# Estimates from a network trained on simulations for known or invented materials (not calculations)

ML-r2SCAN meta-GGA run on MgAg7Ga5 (Imm2) finished: predicted band gap = 0.00 eV
ML-r2SCAN meta-GGA run on Gd2SiB2O8(10-1) (P2_1/c, #14) finished: ionization energy = 6.87 eV